A fitted model's guesses for known or invented materials:

We ran ML-r2SCAN+rVV10 on orthorhombic Ba$_{2}$ZnTeSeS (Pnma, no. 62) (T = 300 K) and found that its phonon thermal conductivity of the isotopically pure crystal is 1.5 W/(m K).

We ran ML-r²SCAN on orthorhombic sodium trisilicate (Na$_{2}$Si$_{3}$O$_{7}$) (Cmc2$_{1}$, no. 36) (temperature: 300) and found that its Tr(κ$_{L}$)/3 of the isotopically pure material at room temperature (BTE, r2SCAN functional) is 2.0 W/(m K).

We ran ML-r2SCAN+rVV10 on U3Al2Rh4O18 (C2/c) (at 300 K) and found that its phonon thermal conductivity of the isotopically pure crystal is 12 W/(m K).

When orthorhombic Mg$_{4}$SiN$_{4}$ (Pnnm, no. 58) is calculated with ML-r²SCAN, the Tr(κ$_{L}$)/3 of the isotopically pure material at room temperature (BTE, r2SCAN functional) is 11 W/(m K).

We ran ML-r²SCAN on cubic ZrPtGe (F-43m, no. 216) (T = 300 K) and found that its phonon thermal conductivity of the isotopically pure crystal is 17 W/(m K).

We ran ML-r²SCAN on Zr2Ti2SiSnO12 (P-1) and found that its Tr(κ$_{L}$)/3 of the isotopically pure material at room temperature (BTE, r2SCAN functional) is 4 W/(m K).

We ran ML-r2SCAN+rVV10 on Ca8MgCrTe3N6 (P31) (at 300 K) and found that its phonon thermal conductivity of the isotopically pure crystal is 2.1 W/(m K).

We ran ML-r2SCAN+rVV10 on Cs4Te3S3 (I222) (temperature: 300) and found that its Tr(κ$_{L}$)/3 of the isotopically pure material at room temperature (BTE, r2SCAN functional) is 0.4 W/(m K).

When orthorhombic Mg$_{3}$Zn$_{2}$HgSe$_{6}$ (Cmcm, no. 63) is calculated with ML-r2SCAN+rVV10, the Tr(κ$_{L}$)/3 of the isotopically pure material at room temperature (BTE, r2SCAN functional) is 1.7 W/(m K).

When rhombohedral Tb$_{2}$NiO$_{6}$ (R-3c, no. 167) (T = 300 K) is calculated with ML-r2SCAN+U, the phonon thermal conductivity of the isotopically pure crystal is 5 W/(m K).

When rhombohedral Mg$_{2}$TiThO$_{6}$ (R3, no. 146) (T = 300 K) is calculated with ML-r²SCAN, the phonon thermal conductivity of the isotopically pure crystal is 5 W/(m K).

We ran ML-r2SCAN+rVV10 on MgZn2Se3 (Cc) and found that its Tr(κ$_{L}$)/3 of the isotopically pure material at room temperature (BTE, r2SCAN functional) is 12 W/(m K).